Machine-learning estimates, not calculations

According to ML-estimated r2SCAN+rVV10, R-3 CrGeTe3(0001) on P-3m1 La2O2S(0001) has an ideal work of separation (W_sep) of 0.5 J m-2.
At the ML-estimated r2SCAN+rVV10 level, Cu3NbS4(110) [P-43m] with a Dy2O3(110) [Ia-3] overlayer shows an ideal work of separation (W_sep) of 1 J m-2.
According to ML-estimated r2SCAN+rVV10, a film of Rh(111) on Al-terminated Ta2AlC(0001) (remark: this method has passed no lab check, and failed one on pairs that react) has a separation work of 5.2 J m-2.
At the ML-estimated r2SCAN+rVV10 level, MgSe(100) [Fm-3m] with a CaZrO3(100) [Pnma] overlayer shows an ideal work of separation (W_sep) of 0.8 J m-2.
According to ML-estimated r2SCAN+rVV10, BaPbO3(110) [Imma] with a Pt2Ge3(100) [Pnma] overlayer (remark: this method failed a lab check: work of separation) has an ideal work of separation (W_sep) of 2.2 J m-2.
At the ML-estimated r2SCAN+rVV10 level, I4/m Ti5Se4(110) on F-43m BeS(110) (remark: this method failed a lab check: work of separation) shows an ideal work of separation (W_sep) of 0.5 J m-2.
At the ML-estimated r2SCAN+rVV10 level, CuRhO2(01-12) [R-3m] with a HfB2(10-11) [P6/mmm] overlayer (remark: this method failed a lab check: work of separation) shows an ideal work of separation (W_sep) of 3.1 J m-2.
According to ML-estimated r2SCAN+rVV10, Y2O3(110) [Ia-3] with a LiBr(110) [Fm-3m] overlayer has an ideal work of separation (W_sep) of 1.1 J m-2.
At the ML-estimated r2SCAN+rVV10 level, CoGe2(110) [Cmce] with a NbN(10-10) [P-6m2] overlayer shows an ideal work of separation (W_sep) of 2.1 J m-2.
At the ML-estimated r2SCAN+rVV10 level, SrMg(100) [Pm-3m] with a ZrB2(0001) [P6/mmm] overlayer shows an ideal work of separation (W_sep) of 3.4 J m-2.
According to ML-estimated r2SCAN+rVV10, FeSi(110) [P213] with a Cu(110) [Fm-3m] overlayer (remark: this method failed a lab check: work of separation) has an ideal work of separation (W_sep) of 3.5 J m-2.
At the ML-estimated r2SCAN+rVV10 level, K2UO4(001) [I4/mmm] with a DyH2(111) [Fm-3m] overlayer (remark: this method failed a lab check: work of separation) shows an ideal work of separation (W_sep) of 0.6 J m-2.
According to ML-estimated r2SCAN+rVV10, Pnma Cr3C(011) on Pm-3m TiIr3(110) has an ideal work of separation (W_sep) of 5.7 J m-2.
According to ML-estimated r2SCAN+rVV10, HfO2(010) [Pbca] with a Nb3Sn(110) [Pm-3n] overlayer (remark: this method failed a lab check: work of separation) has an ideal work of separation (W_sep) of 2.4 J m-2.
At the ML-estimated r2SCAN+rVV10 level, YOF(01-12) [R-3m] with a Pt(111) [Fm-3m] overlayer (remark: this method failed a lab check: work of separation) shows an ideal work of separation (W_sep) of 1.2 J m-2.
At the ML-estimated r2SCAN+rVV10 level, SrZnO2(001) [Pnma] with a Sr3P2O8(01-12) [R-3m] overlayer shows an ideal work of separation (W_sep) of 0.8 J m-2.